Estimates for ideal, clean interfaces

tetragonal Ir3Si(110)/hexagonal Hf(0001) was studied in estimated r²SCAN+rVV10, where its work of separation equals 6.6 J/m². Within estimated r²SCAN+rVV10, orthorhombic FeP2(010)/rhombohedral Sr3V2O8(0001) is found to have a work of separation of 0.4 J/m². Pnnm Ti2Se(010) on Pnma ZrGe(001) was studied in estimated r²SCAN+rVV10, where its work of separation equals 2.3 J/m². Within estimated r²SCAN+rVV10, cubic Y2C3(110)/tetragonal BaTiO3(110) (remark: this method failed a lab check: work of separation) is found to have a work of separation of 2 J/m². the BeO(11−20)–Re(0001) interface was studied in estimated r²SCAN+rVV10 (remark: this method failed a lab check: a work of adhesion's change between two substrates), where its work of separation equals 1.1 J/m². Within estimated r²SCAN+rVV10, tetragonal AgLaOS(001)/cubic LiI(110) is found to have a work of separation of 0.8 J/m². tetragonal TaAs(101)/monoclinic Co2Al9(001) was studied in estimated r²SCAN+rVV10, where its work of separation equals 3.1 J/m². cubic HfN(100)/tetragonal CoSn2(101) was studied in estimated r²SCAN+rVV10, where its work of separation equals 1.9 J/m².